Hf3Nb3As2Ru10S2 (space group P1) by ML-r2SCAN -> resistivity at 300 K 105 μΩ cm
Rh4ZnAg3 (space group Pmmm) by ML-r2SCAN -> shear modulus 58 GPa